Task: estimate the ML-r2SCAN result for TaC on AlP(110).
Answer: interface energy 1.2 J/m²